Surrogate-model predictions

monoclinic HfO2, single Hf atom replacing O and one In atom in place of a host Hf atom side by side; surrogate HSE06; binding energy with the Fermi level at mid-gap 1.96 eV